# Output of a DFT surrogate for real and hypothetical materials (not calculations)

Task: estimate the ML-r²SCAN+rVV10 result for Ge3N4(10-10) grown on cubic BaI2(110) (remark: this method failed a lab check).
Answer: work of separation 0.82 J/m²

Task: estimate the ML-r²SCAN+rVV10 result for Sn(101) grown on RbH(100), fit 3 (remark: this method failed a lab check).
Answer: work of separation 0.43 J/m²

Q: What does ML-r²SCAN+rVV10 give for Fm-3m K2Se(111) on P21/c TlAsS2(001) (remark: this method failed a lab check)?
A: The work of separation is 0.34 J/m².

Task: estimate the ML-r²SCAN+rVV10 result for LaYO3(001) grown on Pd(110) (remark: this method failed a lab check).
Answer: work of separation 2.03 J/m²

Task: estimate the ML-r²SCAN+rVV10 result for Pm-3m YMg(100) on C2/c Nb2O5(100) (remark: this method failed a lab check).
Answer: work of separation 4.05 J/m²

Q: What does ML-r²SCAN+rVV10 give for RbDyO2(0001) grown on WSe2(0001) (remark: this method failed a lab check)?
A: The work of separation is 0.28 J/m².

Task: estimate the ML-r²SCAN+rVV10 result for InS(010) grown on Ge2As2Te5(0001) (remark: this method failed a lab check).
Answer: work of separation 0.29 J/m²

Q: What does ML-r²SCAN+rVV10 give for KF(100) grown on As2Se3(010) (remark: this method failed a lab check)?
A: The work of separation is 0.22 J/m².

Task: estimate the ML-r²SCAN+rVV10 result for trigonal Pr2O3(0001) grown on CaMg2As2(0001) (remark: this method failed a lab check).
Answer: work of separation 1.04 J/m²

Task: estimate the ML-r²SCAN+rVV10 result for RbLuO2(10-14) grown on MoSe2(0001) (remark: this method failed a lab check).
Answer: work of separation 0.39 J/m²

Q: What does ML-r²SCAN+rVV10 give for I4/mmm Bi2O2Se(103) on R3m BaTiO3(11-20) (remark: this method failed a lab check)?
A: The work of separation is 1.16 J/m².

Task: estimate the ML-r²SCAN+rVV10 result for LiI(100) grown on Ge2Sb2Te5(0001) (remark: this method failed a lab check).
Answer: work of separation 0.25 J/m²